Estimates for ideal, clean interfaces

P63/mmc Ru(0001) on P4/nmm BaHI(001) by ML-predicted r²SCAN+rVV10 (remark: this method failed a lab check: work of separation) -> work of separation 0.9 J m⁻²
I4/mmm TiAl3(101) on I41md TaP(001) by ML-predicted r²SCAN+rVV10 -> work of separation 4.1 J m⁻²
Pm-3m Ni3Si(110) on Fm-3m Ni(100) by ML-predicted r²SCAN+rVV10 -> work of separation 4.9 J m⁻²
antifluorite-type Li2O(110) with a Zr(0001) overlayer by ML-predicted r²SCAN+rVV10 (remark: this method failed a lab check: a work of adhesion's change between two substrates) -> work of separation 1.7 J m⁻²